# Output of a DFT surrogate for known or invented materials

ML-r²SCAN shifted to the HSE06 gap gives K<sub>7</sub>Sr<sub>3</sub>Ta<sub>7</sub>WO<sub>27</sub> [#160] a refractive index for 589 nm light polarised normal to the c axis of 2.13. ML-HSE predicts that a Li dopant on a Ca site (Li<sub>Ca</sub>) in Ca<sub>2</sub>Nb<sub>2</sub>O<sub>7</sub> [#12] (remark: further charges may be stable) has a transition level ε(1-/0) measured down from the CBM of 4.57 eV. ML-HSE predicts that Mn(SO<sub>4</sub>)F [#15] has a RI of 1.78. ML-r²SCAN+rVV10 gives C8H16Ag2N8Rh [P-1] a D<sub>calc</sub> of 2.41 g/cc. ML-r²SCAN+U shifted to the HSE06 gap gives NiTaO<sub>4</sub> [#62] a refractive index n in the crystallographic c direction at λ = 589 nm of 3.00. ML-r²SCAN gives a neutral Mo vacancy (V<sub>Mo</sub>) in ErMo<sub>3</sub> [#11] (Mo-rich) a defect formation energy (no ionic relaxation) of 2.58 eV. ML-r²SCAN+rVV10 with HSE06 band edges gives an Y dopant on a Cd site (Y<sub>Cd</sub>) in CdInPS [#160] (in the growth that favours it most) (remark: further charges may be stable) a formation energy in the 0 charge state with the Fermi level at the valence band maximum of 1.76 eV. ML-r²SCAN+U and HSE06 gives CuV<sub>3</sub>O<sub>8</sub> [#8] a max. longitudinal piezo voltage constant g of 102 mV m/N. ML-HSE gives Fr2Ca3CuPCl8 [Pm-3m] an electronic polarizability volume of 45.5 Å³ per formula unit. ML-r²SCAN predicts that AlBe<sub>2</sub> [#141] has an optical absorption per unit volume of a small spherical particle in water between 700 and 1350 nm of 2.41 μm²/μm³. ML-HSE06 with spin–orbit coupling gives In0.1875Al0.1875Ga0.625N/ZnO on GaN(0001) an estimated band gap E<sub>g</sub> of ZnO of 2.52 eV. ML-r²SCAN gives Ag<sub>3</sub>AsS<sub>4</sub> [#121] a Θ<sub>D</sub> of 188 K. ML-r²SCAN gives BaAgAu [#194] a single-crystal elastic constant C44 of 19.7 GPa. ML-r²SCAN gives BaMg3AgIn [P-6m2] an E<sub>form</sub> (SOC) of -0.25 eV atom⁻¹. ML-GGA-PBEsol predicts that Ni<sub>2</sub>Al<sub>6</sub>B [#47] has an absolute value of the spin polarization at E<sub>F</sub> of 3.5 %. ML-DD-RSH-CAM predicts that a Sn dopant on a Ga site (Sn<sub>Ga</sub>) in GaP [#216] (remark: further charges may be stable) has a transition level ε(0/1+) measured down from the CBM of 0.08 eV. ML-r²SCAN gives Hf<sub>2</sub>Zr<sub>2</sub>Mn<sub>8</sub>Nb<sub>3</sub>V<sub>8</sub> [#123] a density of states at the Fermi level of 0.707 per eV per atom. ML-r²SCAN+U predicts that LaVTiO<sub>6</sub> [#163] has a high-frequency edge of the phonon DOS of 752 cm⁻¹. ML-r²SCAN gives La<sub>3</sub>Y<sub>24</sub>Ge<sub>8</sub>BiSe<sub>12</sub> [#12] an interband ε<sub>2</sub> at 1 eV of 10.3. ML-r²SCAN+rVV10 gives calcium silver nitride (Ca4AgN) [Cmcm, orthorhombic] a reflectivity for light of wavelength 633 nm of 32.1 %. ML-r²SCAN+U predicts that LaCrSO<sub>6</sub> [#163] (at 300 K) has an ω at 50% κ<sub>ph</sub> accumulation of 89.2 cm⁻¹. ML-r²SCAN gives Sr<sub>8</sub>Mn<sub>3</sub>Ni<sub>2</sub>Ge<sub>7</sub> [#11] an interband ε<sub>2</sub> at 1 eV of 15.1. ML-r²SCAN with spin–orbit coupling predicts that Ba<sub>2</sub>BN<sub>2</sub>F [#62] has a valence-band linear Rashba/Dresselhaus spin-splitting coefficient of 0.0000 eV Å. ML-r²SCAN predicts that Ba<sub>3</sub>Ir<sub>2</sub>Zn<sub>9</sub> [#71] has an interband ε<sub>2</sub> at 0.5 eV of 66.